Machine-learning estimates, not calculations

With ML-predicted HSE06, we obtain for a complex of Zn substituting for Ga and interstitial Cr in β-Ga2O3 (remark: shallow levels aren't counted) a location of ε(+3/+2) above the valence band edge of 0.29 eV. Calculations on a single Bi atom replacing Si adjacent to one Fe atom in an interstitial position in diamond cubic Si in Fd-3m with ML-estimated HSE06 (remark: shallow levels aren't counted) yield a transition level above valence band (+1/0) of 1.05 eV. With surrogate HSE06, we obtain for the Be_W-P_W pair in 2H-WSe2 in P63/mmc (remark: shallow levels aren't counted) a -2/-3 ionization level above the VBM of 1.12 eV. Calculations on a nearest-neighbor pair of substitutional S on the Te sublattice and Re at a Cd site in zinc-blende CdTe in F-43m with surrogate HSE06 (remark: shallow levels aren't counted) yield a transition level above valence band (+1/0) of 1.18 eV. With estimated HSE06, we obtain for Sc at a site normally held by Ga immediately neighbouring substitutional Mo on the Ga site in zinc-blende GaP (remark: shallow levels aren't counted) a +1/0 level, VBM-referenced of 1.15 eV. Calculations on the Ce_i defect as a nearest neighbour of a single In atom replacing Ce in fluorite CeO2 with ML-HSE06 (remark: shallow levels aren't counted) yield a +2/+1 level, VBM-referenced of 3.11 eV. With ML-HSE06, we obtain for N replacing a C atom paired with Te at a C site in diamond (C) (remark: shallow levels aren't counted) a E(+3/+2) − E_VBM of 0.42 eV. With ML-estimated HSE06, we obtain for a nearest-neighbor pair of Sb substituting for Si and an Ag_Ge substitution in zinc-blende SiGe in F-43m (an ordered alloy) (remark: shallow levels aren't counted) a +1/0 thermodynamic level (from VBM) of 0.09 eV.